compound; functional; remark; result
In0.625Ga0.375P/AlAs interface, coherently strained to (110)-oriented GaAs; ML-HSE06 + SOC; this method failed a lab check; CBO (AlAs relative to In0.625Ga0.375P) 0.05 eV
GaSb/Zn0.3125Cd0.625Mg0.0625S interface, coherently strained to (001)-oriented InP; ML-HSE06 + SOC; this method failed a lab check; CBO (Zn0.3125Cd0.625Mg0.0625S relative to GaSb) -0.57 eV
In0.9375Al0.0625As/CdSe interface, coherently strained to (110)-oriented In0.0625Ga0.9375Sb; ML-HSE06 + SOC; this method failed a lab check; CBO (CdSe relative to In0.9375Al0.0625As) 0.27 eV
Si0.21875Ge0.78125/AlAs interface, coherently strained to (001)-oriented GaAs; ML-HSE06 + SOC; this method failed a lab check; CBO (AlAs relative to Si0.21875Ge0.78125) -0.04 eV
InAs/GaAs interface, coherently strained to (110)-oriented GaAs; ML-HSE06 + SOC; this method failed a lab check; CBO (GaAs relative to InAs) 0.55 eV
In0.25Ga0.75As0.75Sb0.25/Al0.1875Ga0.8125As0.25P0.75 interface, coherently strained to (001)-oriented InP; ML-HSE06 + SOC; this method failed a lab check; CBO (Al0.1875Ga0.8125As0.25P0.75 relative to In0.25Ga0.75As0.75Sb0.25) 0.29 eV
CdS0.3125Se0.6875/InAs interface, coherently strained to (110)-oriented GaSb; ML-HSE06 + SOC; this method failed a lab check; CBO (InAs relative to CdS0.3125Se0.6875) -0.31 eV
Al0.625Ga0.375As0.8125P0.1875/In0.375Al0.625P interface, coherently strained to (001)-oriented Si0.75Ge0.25; ML-HSE06 + SOC; this method failed a lab check; CBO (In0.375Al0.625P relative to Al0.625Ga0.375As0.8125P0.1875) -0.12 eV
Al0.3125Ga0.6875As0.6875P0.3125/In0.0625Al0.4375Ga0.5As interface, coherently strained to (110)-oriented In0.75Al0.25P; ML-HSE06 + SOC; this method failed a lab check; CBO (In0.0625Al0.4375Ga0.5As relative to Al0.3125Ga0.6875As0.6875P0.3125) 0.05 eV
In0.625Al0.375As0.375P0.625/AlAs0.9375P0.0625 interface, coherently strained to (001)-oriented Al0.5625Ga0.4375As; ML-HSE06 + SOC; this method failed a lab check; CBO (AlAs0.9375P0.0625 relative to In0.625Al0.375As0.375P0.625) -0.08 eV
GaAs0.375P0.625/In0.375Ga0.625P interface, coherently strained to (001)-oriented Si0.25Ge0.75; ML-HSE06 + SOC; this method failed a lab check; CBO (In0.375Ga0.625P relative to GaAs0.375P0.625) 0.02 eV
Ge0.875Sn0.125/In0.1875Al0.8125As interface, coherently strained to (001)-oriented GaAs; ML-HSE06 + SOC; this method failed a lab check; CBO (In0.1875Al0.8125As relative to Ge0.875Sn0.125) 0.20 eV
Al0.5625Ga0.4375As0.875Sb0.125/Al0.6875Ga0.3125As interface, coherently strained to (001)-oriented InP; ML-HSE06 + SOC; this method failed a lab check; CBO (Al0.6875Ga0.3125As relative to Al0.5625Ga0.4375As0.875Sb0.125) -0.04 eV
Al0.125Ga0.875As0.4375Sb0.5625/AlAs0.8125Sb0.1875 interface, coherently strained to (110)-oriented Ge0.875Sn0.125; ML-HSE06 + SOC; this method failed a lab check; CBO (AlAs0.8125Sb0.1875 relative to Al0.125Ga0.875As0.4375Sb0.5625) -0.05 eV
In0.625Al0.375P/Al0.5Ga0.5As0.5625Sb0.4375 interface, coherently strained to (001)-oriented GaAs; ML-HSE06 + SOC; this method failed a lab check; CBO (Al0.5Ga0.5As0.5625Sb0.4375 relative to In0.625Al0.375P) 0.03 eV
MgSe/Ge interface, coherently strained to (001)-oriented GaSb; ML-HSE06 + SOC; this method failed a lab check; CBO (Ge relative to MgSe) -0.99 eV
ZnS/Hg0.3125Mg0.6875S on ZnS0.6875Se0.3125(001); ML-HSE06 + SOC; this method failed a lab check; CBO (Hg0.3125Mg0.6875S relative to ZnS) -0.85 eV
AlAs0.5P0.5/In0.125Al0.875P interface, coherently strained to (001)-oriented GaAs; ML-HSE06 + SOC; this method failed a lab check; CBO (In0.125Al0.875P relative to AlAs0.5P0.5) -0.09 eV
Zn0.9375Mg0.0625S0.25Se0.625Te0.125/ZnSe on Ge(110); ML-HSE06 + SOC; this method failed a lab check; CBO (ZnSe relative to Zn0.9375Mg0.0625S0.25Se0.625Te0.125) 0.00 eV
AlN/In0.0625Al0.3125Ga0.625N interface, coherently strained to (10−10)-oriented GaN; ML-HSE06 + SOC; this method failed a lab check; CBO (In0.0625Al0.3125Ga0.625N relative to AlN) -1.05 eV
GaSb/In0.0625Ga0.9375As0.0625Sb0.9375 interface, coherently strained to (001)-oriented InP; ML-HSE06 + SOC; this method failed a lab check; CBO (In0.0625Ga0.9375As0.0625Sb0.9375 relative to GaSb) -0.10 eV
GaAs0.3125Sb0.6875/AlAs interface, coherently strained to (001)-oriented InP; ML-HSE06 + SOC; this method failed a lab check; CBO (AlAs relative to GaAs0.3125Sb0.6875) -0.03 eV
AlAs0.75P0.25/In0.4375Al0.375Ga0.1875P interface, coherently strained to (110)-oriented GaAs; ML-HSE06 + SOC; this method failed a lab check; CBO (In0.4375Al0.375Ga0.1875P relative to AlAs0.75P0.25) 0.16 eV
AlAs/In0.375Al0.625As interface, coherently strained to (001)-oriented InP; ML-HSE06 + SOC; this method failed a lab check; CBO (In0.375Al0.625As relative to AlAs) 0.08 eV
GaSb/In0.125Al0.5625Ga0.3125Sb interface, coherently strained to (110)-oriented GaAs0.3125Sb0.6875; ML-HSE06 + SOC; this method failed a lab check; CBO (In0.125Al0.5625Ga0.3125Sb relative to GaSb) 0.08 eV
In0.5625Ga0.4375As0.8125P0.1875/InN interface, coherently strained to (110)-oriented GaAs; ML-HSE06 + SOC; this method failed a lab check; CBO (InN relative to In0.5625Ga0.4375As0.8125P0.1875) -0.62 eV
In0.5625Al0.4375P/Hg0.3125Zn0.6875S interface, coherently strained to (001)-oriented ZnSe; ML-HSE06 + SOC; this method failed a lab check; CBO (Hg0.3125Zn0.6875S relative to In0.5625Al0.4375P) -0.68 eV
In0.1875Ga0.8125Sb/In0.125Al0.875As0.5Sb0.5 interface, coherently strained to (001)-oriented GaSb; ML-HSE06 + SOC; this method failed a lab check; CBO (In0.125Al0.875As0.5Sb0.5 relative to In0.1875Ga0.8125Sb) 0.30 eV
GaAs0.5P0.5/GaAs0.625P0.375 on GaAs(001); ML-HSE06 + SOC; this method failed a lab check; CBO (GaAs0.625P0.375 relative to GaAs0.5P0.5) -0.06 eV
In0.0625Ga0.9375As/In0.0625Al0.4375Ga0.5As interface, coherently strained to (001)-oriented GaAs; ML-HSE06 + SOC; this method failed a lab check; CBO (In0.0625Al0.4375Ga0.5As relative to In0.0625Ga0.9375As) 0.41 eV
CdTe/Hg0.125Cd0.875Te interface, coherently strained to (001)-oriented Zn0.125Cd0.875Te; ML-HSE06 + SOC; this method failed a lab check; CBO (Hg0.125Cd0.875Te relative to CdTe) -0.17 eV
Si0.875Ge0.03125Sn0.09375/In0.25Al0.3125Ga0.4375As0.375P0.625 interface, coherently strained to (001)-oriented Si0.9375Ge0.0625; ML-HSE06 + SOC; this method failed a lab check; CBO (In0.25Al0.3125Ga0.4375As0.375P0.625 relative to Si0.875Ge0.03125Sn0.09375) 0.40 eV